Output of a DFT surrogate for materials that may not exist (not first-principles results):

ML-r2SCAN + SOC run on Sn3SeBr3Cl4 in P3m1, no. 156 finished: spin splitting Δ_CB = 0.5 meV
ML-r2SCAN + SOC run on Rb2SrGeO4 in Pmmn finished: spin splitting Δ_CB = 0.0 meV
ML-r2SCAN + SOC run on Rb4YH3Cl3F in C2/m finished: spin splitting Δ_CB = 0.0 meV
ML-r2SCAN + SOC run on SrAl2P2O8F2 in P212121, no. 19 finished: spin splitting Δ_CB = 0.0 meV
ML-r2SCAN + SOC run on ZrSr3Si2O9 in P21/c, no. 14 finished: spin splitting Δ_CB = 0.0 meV
ML-r2SCAN + SOC run on silver copper aluminum oxide (Ag2CuAlO4) in P2/m, no. 10 finished: spin splitting Δ_CB = 0.0 meV
ML-r2SCAN + SOC run on KPO3 in P-1 finished: spin splitting Δ_CB = 0.0 meV
ML-r2SCAN + SOC run on K3Y4TlPb4Cl24 in P21/c finished: spin splitting Δ_CB = 0.0 meV
ML-r2SCAN + SOC run on Sr2ZnTiSe5 in Cmc21 finished: spin splitting Δ_CB = 0.1 meV
ML-r2SCAN + SOC run on rubidium potassium magnesium fluoride (RbK2MgF5) in Immm, no. 71 finished: spin splitting Δ_CB = 0.0 meV
ML-r2SCAN + SOC run on Ca2Sr3Si2N6 in C2/c, no. 15 finished: spin splitting Δ_CB = 0.0 meV
ML-r2SCAN + SOC run on K3LaAs2O6 in P-3m1 finished: spin splitting Δ_CB = 0.0 meV
ML-r2SCAN + SOC run on C6H9Br3N2O5Sn in P-1, no. 2 finished: spin splitting Δ_CB = 0.0 meV
ML-r2SCAN + SOC run on lithium uranium iodide (LiUI6) in P-31m, no. 162 finished: spin splitting Δ_CB = 0.0 meV
ML-r2SCAN + SOC run on AsYGeCl2 in P3m1, no. 156 finished: spin splitting Δ_CB = 0.8 meV
ML-r2SCAN + SOC run on LaY3Po4F4 in P1 finished: spin splitting Δ_CB = 6.1 meV